Estimates for ideal, clean interfaces

Q: What does surrogate r2SCAN+rVV10 give for IrO2(110) covered by CrO2(100)?
A: The ideal work of separation is 1.91 J m⁻².